formula, space group, case, method, migration barrier Em [eV]
Na3CuF6 (sodium copper fluoride), #206, "fluorine vacancy diffusion, ion charge: -1, path: the easiest", ML-r2SCAN+U on a learned potential's paths, 0.45
thallium tetrathiophosphate, #31, "thallium vacancy diffusion, ion charge: 1, path: the easiest", ML-r2SCAN on a learned potential's paths, 0.33